These calculated values have been blurred a little, so none is exact

Compound & Space group & Case & Method & Remark & Result \\
\hline
hafnon, HfSiO4 & - & 1NN complex of N on the O sublattice with B at a site normally held by Si & approximate HSE06 & B_Si–N_O(+4) has rearranged away from the named sites; N_O(+5) may not be converged; the host may rearrange around N_O(+5) & Fermi-level-dependent binding energy at the valence band's top 3.33 eV \\
α-quartz SiO2 & - & P_Si-P_Si pair & approximate HSE06 & the host may rearrange around P_Si–P_Si(0) & binding energy of the neutral pair 3.06 eV \\
corundum (Al2O3) & - & substitutional Ga on the Al site paired with a single F atom replacing O at nearest-neighbour distance & approximate HSE06 & - & binding energy (positive if they attract) (between neutral defects) 0.73 eV \\
SiC & F-43m & Hf_i [+4], 3C & approximate r2SCAN & - & hopping barrier for long-range diffusion (in all three dimensions) 2.75 eV \\